Estimates, from a fitted model

compound | ML-estimated hardness [GPa]
Ag3SmS3, 1.3
Hf0.65Nb0.35B2, 20
Gd3Si5, 5.3
P6.67Sn1.9Si0.1 (Cmmm), 3.6
Lu3Rh (Pm-3n), 3.0
CoHfSe, 6.2
La0.2Gd0.8, 0.70
EuCd2, 1.5
TiV4Se8 (F-43m), 3.9
Mg0.05Pt0.95 (Fm-3m), 1.2
Gd2.985Nd0.015Sc1.994Cr0.006Fe3O12, 9
AgH2O4P, 1.9
Na3Ga0.1Al0.9F6, 3.1
Ti0.656V0.164Ta0.1Al1.08, 5.2
TiCd2, 2.2
Nd2SmNbO7, 7.9